Machine-learning estimates, not calculations

Within ML-HSE06, the (P_Si–Fe_i) defect complex in zircon-type HfSiO4 is found to have a complex binding energy for P_Si• + Fe_i••• ⇌ (P_Si-Fe_i)•••• (positive = bound) of -1.19 eV.
Within surrogate HSE06, the (As_Hf–I_O) defect complex in ordered Hf0.5Zr0.5O2 in Pc, No. 7 (atomically ordered alloy) is found to have a complex binding energy for As_Hf′ + I_O• ⇌ (As_Hf-I_O)× (positive = bound) of 1.24 eV.
Within surrogate r2SCAN, diffusion of interstitial N in ZnO (zinc oxide) (charge state -1) is found to have a migration barrier of 1.54 eV.
Within estimated HSE06, the (As_Hf–Na_i) defect complex in monoclinic HfO2 in P21/c, No. 14 (remark: shallow levels aren't counted) is found to have a (2+/0) CTL above the VBM of 3.06 eV.
Diffusion of In-site K via In vacancies in bixbyite In2O3 in Ia-3, No. 206 (charge state -5) was studied in ML-HSE06, where its migration barrier equals 2.2 eV.
Diffusion of N-site Br via N vacancies in GaN (gallium nitride) (charge state +3) was studied in ML-r2SCAN, where its migration barrier equals 3.97 eV.
Within ML-HSE06, the (Bi_C–Cu_C) defect complex in 4H-SiC in P63mc, No. 186 is found to have a complex binding energy for neutral defects (positive = bound) of 2.56 eV.
The (As_N–V_N) defect complex in beta-Si3N4 in P63/m, No. 176 was studied in surrogate HSE06 (remark: shallow levels aren't counted), where its (0/-) CTL above the VBM equals 2.77 eV.
N migration by the vacancy mechanism in GaP in F-43m (zinc-blende, on P's site, paired with a vacancy of P, charge -1) was studied in ML-estimated HSE06, where its migration barrier equals 2.67 eV.
Within estimated HSE06, the (Co_i–Na_i) defect complex in tetragonal SnO is found to have a complex binding energy for p-type limit, EF = Ev (positive = bound) of -0.35 eV.
A pair made of a Fe interstitial and a vanadium interstitial in 2H-WS2 was studied in ML-HSE06, where its complex binding energy for EF = Ev + Eg/2 (positive = bound) equals 0.37 eV.
The (Mo_Al–Re_Al) defect complex in AlN (aluminum nitride) was studied in ML-estimated HSE06 (remark: shallow levels aren't counted), where its (5+/4+) CTL above the VBM equals 0.23 eV.